ML-r2SCAN predicts that the (010) face of Fe₂AlB₂ MAB phase has a work function Φ of 4.18 eV.

ML-r2SCAN gives Ba2LaPd4Sn3 (P-4m2) a plasma energy ħω_p of 2.99 eV.

ML-r2SCAN gives Cr in Pd at 900 K a Gibbs free energy of grain boundary segregation of -0.05 eV.

ML-r2SCAN predicts that amorphous B89La11 oxide (remark: a learned potential made the glass) has a static relative permittivity εr of 5.85.

ML-r2SCAN+U+rVV10 gives SrMn₂SeO₆ (R3) a modulus of rigidity (G) of 38.9 GPa.

ML-HSE06 with spin-orbit coupling where it matters, averaged at 300 K, over all directions gives Zn₄P₂Se (I4̄2d) an average hole effective mass (HSE06) of 0.51 mₑ.

ML-r2SCAN+rVV10 predicts that non-crystalline Zr₀.₅₁Si₀.₄₂W₀.₀₇O₂.₀₇ (remark: a learned potential made the glass) has a tensile modulus of 86 GPa.

ML-r2SCAN with hybrid band edges gives the Hf₀.₆La₀.₄Se₁.₈/4H-SiC interface (remark: a learned potential made the glass; this method failed a lab check) a conduction band offset (Hf₀.₆La₀.₄Se₁.₈ minus 4H-SiC) of 0.20 eV.

ML-r2SCAN predicts that an AgTi/ZrO₂ gate stack, with 2 interfacial O atoms per nm² (remark: a learned potential made the glass; this method failed a lab check) has an EWF of 3.70 eV.

ML-r2SCAN+rVV10 gives C₂H₅N₁₁O₂ (Fdd2) an enthalpy of formation of 0.03 eV/atom.

ML-r2SCAN+rVV10 with HSE06 band edges predicts that a cubic Fe (110) contact to orthorhombic Rh₂S₃ (100) (remark: this method failed a lab check) has a barrier height ΦBn of 0.42 eV.

ML-r2SCAN predicts that the O-terminated diamond (001)/NiAs₂ interface has a γ_int of -0.86 J m-2.

ML-r2SCAN predicts that the (100) face of tetragonal SmVO₄ (I4₁/amd) (remark: 4f levels left out) has an ionization potential of 7.48 eV.

ML-HSE06+SOC predicts that the InP/Al₀.₄₃₇₅Ga₀.₅₆₂₅As heterojunction on InP(001) (remark: this method failed a lab check) has a conduction band offset ΔEc (positive if lower in InP) of 0.34 eV.

ML-r2SCAN gives YZnPdPt₄ (Pmm2) a modulus of rigidity (G) of 64 GPa.

ML-r2SCAN gives the (10-10) surface of La2O2S (P-3m1) (from the bulk band edges) an ionization potential of 5.80 eV.

ML-r2SCAN gives sulfur in hexagonal close-packed cobalt at 550 K a Gibbs free energy of grain boundary segregation of -0.97 eV.

ML-r2SCAN predicts that the (11-2) surface of Ca3In2Ge4 (C2/m) has a work function Φ of 3.83 eV.

ML-r2SCAN predicts that Ta₃Al (Pm3̄n) has an electron-phonon resistivity at 300 K of 99 μΩ-cm.

ML-PBEsol predicts that the (310) surface of BaNb2P4 (I-42d) has a surface energy per unit area of 0.74 J m-2.

ML-RPBE predicts that the (110) face of MgSc₂Zn₃Sn₂O₁₁ (P1̄) has a ΔE_O (RPBE) of 2.90 eV.

ML-r2SCAN+rVV10 gives amorphous In87Ti13 oxide (remark: a learned potential made the glass) a tensile modulus of 109 GPa.

an ML model of the study of adsorption in HSE06+D4 (starting from r2SCAN's structures) predicts that the (201) surface of Ni5GaAl4 (P4/mmm) has a HSE06-D4 Ead of H of -0.64 eV.

ML-r2SCAN+rVV10 predicts that a film of Ti (0001) on BaWO₄ (101) (remark: this method failed a lab check) has an interface separation energy of 1.39 J m-2.